Properties predicted by machine learning for possibly hypothetical materials.

Compound, Method, Wad (unrelaxed) [J/m2]
monolayer PbI2 on Tl(0001), ML-r2SCAN+rVV10, 0.27
1L-WSSe (Se side down)/HfN (100), ML-r2SCAN+rVV10, 0.98
monolayer MoSi2N4 on Sb(0001), ML-r2SCAN+rVV10, 0.24
1L-α-In2Se3 (tetrahedral In down)/Al (111), ML-r2SCAN+rVV10, 0.32
1L-HfS2/Bi (01-12), ML-r2SCAN+rVV10, 0.34
1L-phosphorene/ZrN (100), ML-r2SCAN+rVV10, 1.40
1L-arsenene/TiTe2, ML-r2SCAN+rVV10, 0.25
1L-ZrSe3/Ru (0001), ML-r2SCAN+rVV10, 2.22
1L-MoSi2N4/ZrC (100), ML-r2SCAN+rVV10, 0.39
1L-InSe/MoSi2 (110), ML-r2SCAN+rVV10, 0.79
1L-WSSe (Se side down)/NiTe2, ML-r2SCAN+rVV10, 0.30
1L-h-BN/Mg (0001), ML-r2SCAN+rVV10, 0.19